Learned estimates of DFT results for real and hypothetical materials.

NaLaMgWO6 in P21, #4; ML-r²SCAN; largest piezoelectric shear constant d 6 pC/N
SrIn2Ge2 (strontium indium germanide) in P-3m1, #164; ML-r²SCAN; cv at 298 K 0.26 J/g·K